NiCr4Si10 in I4/mmm; ML-r2SCAN meta-GGA; elastic constant (C33): 400 GPa